These calculated values have been blurred a little, so none is exact

Task: estimate the approximate HSE06 result for Li on Al's site in α-Al2O3 [R-3c].
Answer: E(-/0) - E<sub>VBM</sub> 1.35 eV